Surrogate-model predictions

ML-estimated r²SCAN+rVV10 predicts that the cubic Y2Ti2O7(100)/pyrochlore Gd2Ti2O7(100) interface has a separation work of 1.71 J m⁻².
ML-estimated r²SCAN+rVV10 gives the tetragonal ZrH2(112)/monoclinic HfO2(10-1) interface (remark: this method failed a lab check: work of separation) a separation work of 2.38 J m⁻².
ML-estimated r²SCAN+rVV10 predicts that Pm-3m TmAu(111) on P63/mmc Li3As(10-10) (remark: this method failed a lab check: work of separation) has a separation work of 1.34 J m⁻².
ML-estimated r²SCAN+rVV10 predicts that the orthorhombic Y3Ge5(001)/cubic Si(100) interface (remark: this method failed a lab check: work of separation) has a separation work of 1.79 J m⁻².
ML-estimated r²SCAN+rVV10 predicts that R-3m MoB2(01-12) on P63/mmc Ti2InN(0001) has a separation work of 4.39 J m⁻².
ML-estimated r²SCAN+rVV10 gives the hexagonal Nb2AlC(0001)/cubic YH2(111) interface a separation work of 2.43 J m⁻².
ML-estimated r²SCAN+rVV10 predicts that Sb(0001) on a V2C(111) (ζ-Fe2N structure) substrate (remark: this method has passed no lab check, and failed one on pairs that react) has an ideal work of separation (W_sep) of 1.9 J m⁻².
ML-estimated r²SCAN+rVV10 gives the orthorhombic PtSi(101)/cubic HfRu(100) interface a separation work of 4.41 J m⁻².
ML-estimated r²SCAN+rVV10 gives the bcc Mo(110)/orthorhombic Si2N2O(010) interface (remark: this method failed a lab check: work of separation) a separation work of 2.69 J m⁻².
ML-estimated r²SCAN+rVV10 predicts that Fd-3m Ge(100) on R-3m RbLuSe2(11-20) has a separation work of 0.82 J m⁻².
ML-estimated r²SCAN+rVV10 predicts that the α-Ti2Se(010)/CsCl-type TmTl(110) interface has a separation work of 2.34 J m⁻².
ML-estimated r²SCAN+rVV10 gives Cmcm ZrGe2(001) on P63/mcm Ti5Si3(10-10) a separation work of 3.6 J m⁻².
ML-estimated r²SCAN+rVV10 gives the bct Pa(101)/antifluorite Ir2P(100) interface a separation work of 6.49 J m⁻².
ML-estimated r²SCAN+rVV10 gives P42/mnm MgF2(110) on P63/m Si3N4(11-20) a separation work of 1.64 J m⁻².
ML-estimated r²SCAN+rVV10 gives the orthorhombic CrB(111)/hexagonal Nb2GaC(0001) interface a separation work of 5.21 J m⁻².
ML-estimated r²SCAN+rVV10 predicts that the hexagonal NiSb(10-10)/cubic RbBr(100) interface (remark: this method failed a lab check: work of separation) has a separation work of 0.22 J m⁻².
ML-estimated r²SCAN+rVV10 gives Pt3Sn(111) on a TiAl-ended Ti3AlC(001) (antiperovskite structure) substrate (remark: this method has passed no lab check, and failed one on pairs that react) an ideal work of separation (W_sep) of 3.94 J m⁻².
ML-estimated r²SCAN+rVV10 gives Pm-3m Ti3AlN(110) on P63/mmc AgAlO2(10-10) (remark: this method failed a lab check: work of separation) a separation work of 3.39 J m⁻².
ML-estimated r²SCAN+rVV10 gives Pa-3 PdSb2(110) on P6/mmm ScB2(10-11) a separation work of 2.23 J m⁻².
ML-estimated r²SCAN+rVV10 predicts that the fcc Pt(111)/monoclinic TiS3(101) interface (remark: this method failed a lab check: work of separation) has a separation work of 1.57 J m⁻².
ML-estimated r²SCAN+rVV10 predicts that P63/mcm Zr5Si3(10-10) on Im-3m Na(100) has a separation work of 1.22 J m⁻².
ML-estimated r²SCAN+rVV10 predicts that the orthorhombic TiSi(210)/ε-Cu15Si4(100) interface has a separation work of 2.63 J m⁻².
ML-estimated r²SCAN+rVV10 gives Zn(0001) on an YTaO4(−111) (M′-fergusonite structure) substrate (remark: this method failed a lab check: a work of adhesion's change between two substrates) an ideal work of separation (W_sep) of 0.47 J m⁻².
ML-estimated r²SCAN+rVV10 predicts that the tetragonal TiGa3(001)/fcc Pd(110) interface has a separation work of 4.41 J m⁻².